A fitted model's guesses for known or invented materials

Compound, Symmetry, System, Method, Remark, Result
Ca5Sb3 on AlGaSb2(001), -, -, ML-r2SCAN with HSE06 band edges, this method failed a lab check, ΦBn 0.30 eV
monoclinic Ca2LaBiO6, "P21/c, No. 14", -, ML-r2SCAN, -, G-modulus 54 GPa
tetragonal Al14Ni6O7, "I4/mmm, No. 139", -, ML-r2SCAN, -, G-modulus 75 GPa
AgNb0.5Sb0.5O3/K0.5Na0.5SbO3 heterojunction grown on KTa0.75Nb0.25O3(001), -, -, an ML model of a dielectric-dependent hybrid + SOC, this method failed a lab check, valence band offset (AgNb0.5Sb0.5O3 relative to K0.5Na0.5SbO3) 0.83 eV
orthorhombic Ba2Ni3Te4, "Cmce, No. 64", (001)-oriented surface, ML-r2SCAN, -, E_vac − EF 3.52 eV
monoclinic Fe2OF4, "Cc, No. 9", (11-1)-oriented surface, ML-PBEsol, -, specific surface energy 0.51 J m-2
a-Te0.78In0.15Ge0.07, -, -, ML-r2SCAN+rVV10, a learned potential made the glass, tensile modulus 21.7 GPa
orthorhombic Sc2GeS, "Cmcm, No. 63", "neutral Sc vacancy defect (Vac_Sc), scandium-rich environment", ML-r2SCAN, -, ΔEf 2.00 eV
Al0.1875Ga0.8125N/In0.25Ga0.75N heterojunction grown on In0.375Al0.625N(10−10), -, -, ML-HSE06 + SOC, this method failed a lab check, conduction band offset (In0.25Ga0.75N relative to Al0.1875Ga0.8125N) -0.67 eV
monoclinic K4Sr2SnP4, "Cc, No. 9", -, ML-HSE06, -, predicted Eg 1.51 eV
monoclinic PbCdO2(OH)2, "P21/c, No. 14", "(010)-oriented surface, from the bulk band edges", ML-HSE06, -, ionization potential (IP) 7.36 eV
orthorhombic Ge2Cu9Au, "Pmmm, No. 47", -, ML-r2SCAN, -, plasma energy ħω_p (r2SCAN) 6.41 eV
Sr3Cd gate on a-SiO2, -, -, ML-r2SCAN, a learned potential made the glass; this method failed a lab check, effective metal work function 2.88 eV
hexagonal Ca2CuBe2Sn3, "P63/mmc, No. 194", -, ML-r2SCAN+rVV10, -, predicted Eg 0.00 eV
orthorhombic Pd2ZrSi, "Pnma, No. 62", (011)-oriented surface, "ML-BEEF-vdW, on RPBE's structures", -, BEEF-vdW oxygen adsorption energy E_ads -1.98 eV
a-P0.69Ba0.31O2.03, -, -, ML-r2SCAN+rVV10, a learned potential made the glass, gravimetric density 3.64 g/cm³
Ba2PdInO6, Fm-3m, -, ML-HSE06, -, predicted Eg 0.00 eV
monoclinic HfTeSe, "P21/c, No. 14", Fe on the Se site (Fe_Se), ML-r2SCAN with HSE06 band edges, further charges may be stable, (0/+) defect level above the top of the valence band 0.22 eV
amorphous Y2Zr2O7 on GaP, -, -, ML-r2SCAN with hybrid band edges, a learned potential made the glass; this method failed a lab check, "conduction band offset (CBO, Y2Zr2O7 relative to GaP) 1.16 eV"
"a-SiNH (atomic ratio Si:N:H = 36:29:35, ρ = 2.117 g/cm³)", -, -, ML-r2SCAN, a learned potential made the glass, zero-frequency dielectric constant 6.49
amorphous hafnium yttrium aluminum oxynitride (Hf0.51Y0.28Al0.21O1.504N0.167), -, -, ML-r2SCAN, a learned potential made the glass, zero-frequency dielectric constant 18.0
cadmium in nickel at 600 K, -, -, ML-r2SCAN, -, GB segregation free energy -0.73 eV
a-Lu0.6Zr0.4O1.7/4H-SiC, -, -, ML-r2SCAN with hybrid band edges, a learned potential made the glass; this method failed a lab check, "conduction band offset (CBO, Lu0.6Zr0.4O1.7 relative to 4H-SiC) 0.34 eV"
rhombohedral LaZnAsO, "R-3m, No. 166", -, ML-r2SCAN+rVV10, -, predicted Eg 1.16 eV